| Compound | Space group | Case | Functional | Remark | Result |
|---|---|---|---|---|---|
| monoclinic Hf₂Ag₅F₁₃ | C2/m | - | ML-HSE | - | predicted electronic band gap 3.7 eV |
| Li4WO5 | P-1 | - | ML-r²SCAN | - | r2SCAN-calculated ε_inf 3.7 |
| tetragonal Zn₁₅Sc₆I₄O₃₄ | I4/mmm | Scᵢ migration, path: the easiest | ML-r2SCAN on a learned potential's paths | - | E_mig 2.2 eV |
| Ag(001)/LiTaO₃(112̄0) | - | - | ML-r2SCAN+rVV10 with HSE06 band edges | - | Schottky barrier to the conduction band 1.1 eV |
| tetragonal GdOBr | P4/nmm | interstitial Gd | ML-DD-RSH-CAM | further charges may be stable | (+1/0) CTL above the VBM 5.0 eV |
| tetragonal RhHfMg₄ | P4/mmm | (101) facet | ML-r²SCAN | - | workfunction 3.5 eV |
| trigonal CdCuLiF₆ | P3̄1c | - | ML-r²SCAN | - | E_f -2.3 eV atom⁻¹ |
| orthorhombic Ag₂LiSbSeS₃ | Pmn2₁ | - | ML-r²SCAN | - | isotope-pure κ_ph at room temperature, averaged over directions (BTE, r2SCAN) 0.6 W/m-K |
| amorphous Sr17Se68S15 | - | - | ML-r2SCAN with HSE06's shift | a learned potential made the glass; this method failed a lab check | predicted Tauc gap 1.7 eV |
| Ti₂GaN(0001) [P6₃/mmc]/ZrB₂(101̄1) [P6/mmm] | - | - | ML-r2SCAN+rVV10 | this method failed a lab check | ideal work of separation 4.6 J m⁻² |
| P63/mmc InGaO3(0001) on I4/mmm BaO2(001) | - | - | ML-r2SCAN+rVV10 | this method failed a lab check | ideal work of separation 0.6 J m⁻² |
| CuZn contact on InGaP₂(001) | - | - | ML-r²SCAN | - | interface energy E_int 0.8 J m⁻² |
| CuAu(101)/ZnTiO₃(0001) | - | - | ML-r2SCAN+rVV10 | this method failed a lab check | ideal work of separation 1.0 J m⁻² |
| tetragonal CaPbPd | I4mm | - | ML-r²SCAN | - | K_0 59 GPa |
| orthorhombic MoCaO₄ | Pbcn | - | ML-r²SCAN | - | K_0 76 GPa |
| triclinic ZnBe₂Li₁₂F₁₈ | P1̄ | - | ML-r²SCAN | - | electron effective mass 0.8 mₑ |
| rhombohedral Au₃SnAl₂₃Hf₁₈ | R3̄m | (0001) facet | ML-r²SCAN | - | γ_surf 1.7 J m⁻² |
| monoclinic Sr₂Ge₃O₈ | C2/m | Ge/Sr site exchange, charge: 0 | ML-r²SCAN | - | E_f (close antisite pair) 4.2 eV |
| orthorhombic CrSbAs | Pmn2₁ | - | ML-r²SCAN | - | E_f -0.2 eV atom⁻¹ |
| tetragonal In₂AgZr | P4/mmm | - | ML-r²SCAN | - | modulus of rigidity (G) 50 GPa |
| orthorhombic GaN | Pbca | C atom occupying a N lattice site | an ML model of the study of a defect (r2SCAN, against HSE06's band edges) | further charges may be stable | E_form (mid-gap Fermi level, growth conditions favoring the defect) 2.1 eV |
| amorphous BO₁.₂₉N₀.₁₄/single-layer MoS₂ gate stack | - | - | ML-r2SCAN with hybrid band edges | a learned potential made the glass; this method failed a lab check | CBM of B₁O₁.₂₉N₀.₁₄ relative to MoS₂ 3.5 eV |
| Nb2ZrO | Cmmm | - | ML-r²SCAN | - | E_f -1.3 eV atom⁻¹ |
| monoclinic LiSbO₃ | C2/c | - | ML-r²SCAN | - | optical dielectric constant 3.4 |
| orthorhombic Ag₂BaGeS₄ | I222 | - | ML-r2SCAN and r2SCAN+rVV10 | - | optical dielectric constant 6.0 |
| I4/mmm TaNi2(001) on R-3m AgInO2(01-12) | - | - | ML-r2SCAN+rVV10 with HSE06 band edges | this method failed a lab check | Schottky barrier to the conduction band -0.1 eV |
| ThY5La3 | Cmcm | (113) surface | an ML model of the study of adsorption in HSE06+D4 (starting from r2SCAN's structures) | - | HSE06-D4 E_ad of H -1.2 eV |
| LaAg3Sb4S9 | Cm | - | ML-r²SCAN | - | electron effective mass 0.5 mₑ |
| Sc2SeTe | R-3m | (10-17) surface | ML-r2SCAN+rVV10 | - | workfunction 3.4 eV |
| orthorhombic AlAg₂Pd₃ | Cmmm | - | ML-r²SCAN | - | E_f -0.4 eV atom⁻¹ |
| a-(ZnO)₀.₄₈₈(Al₂O₃)₀.₂₂(MgO)₀.₂₉₃ | - | - | ML-r2SCAN+rVV10 | a learned potential made the glass | energy of formation ΔE_f -2.5 eV atom⁻¹ |
| ZrO₂(100) [P4₂/nmc] covered by FeSe₂(010) [Pnnm], coincidence cell 2 | - | - | ML-r2SCAN+rVV10 with HSE06 band edges | - | VBM of FeSe₂ relative to ZrO₂ 2.4 eV |